Surrogate-model predictions

ML-estimated HSE06 predicts that vanadium in an interstitial position complexed with lithium in an interstitial position in quartz (O₂Si) (space group #154) has an E_bind (positive if bound) for (Liᵢ–vanadiumᵢ)²⁺ from Liᵢ⁺ + vanadiumᵢ⁺ of -0.93 eV.